Output of a DFT surrogate for known or invented materials (not simulated directly).

We ran ML-r2SCAN meta-GGA on SrAg2Al3 in P6/mmm, hexagonal and found that its electrical resistivity at 300 K is 11.9 uOhm cm.
When Ti3Mo2 in I4/mmm, tetragonal is calculated with ML-GGA-PBEsol, the electrical resistivity at 300 K is 47 uOhm cm.